amorphous Ge26As15Se59 by ML-r2SCAN+D3 (remark: a learned potential made the glass) → predicted gap without tail states 1.6 eV
amorphous Ge19Si10Te39As32 by ML-HSE06 hybrid DFT (remark: a learned potential made the glass) → predicted gap without tail states 1.5 eV
amorphous As14Se54Te32 by ML-HSE06 hybrid DFT (remark: a learned potential made the glass) → predicted gap without tail states 1.6 eV
a-Si₀.₅₆Al₀.₃Sc₀.₁₄O₁.₂₀₈N₀.₃₈₁ by ML-r2SCAN meta-GGA (remark: a learned potential made the glass) → predicted Eg including tail states 3.3 eV